Predictions of a model fitted to DFT for materials that may not exist:

When amorphous Te₃₃Ge₂₉S₁₇Si₁₅Sb₆ is calculated with ML-r²SCAN+D3 (remark: a learned potential made the glass), the form. energy is -0.04 eV per atom. When amorphous Te₇₃Si₁₉S₈ is calculated with ML-r²SCAN+D3 (remark: a learned potential made the glass), the form. energy is -0.02 eV per atom. We ran ML-r²SCAN+D3 on amorphous Si25As9S55Te11 (remark: a learned potential made the glass) and found that its form. energy is -0.43 eV per atom. We ran ML-r2SCAN on amorphous Ta66Si34 oxynitride with 25% N (remark: a learned potential made the glass) and found that its form. energy is -2.37 eV per atom.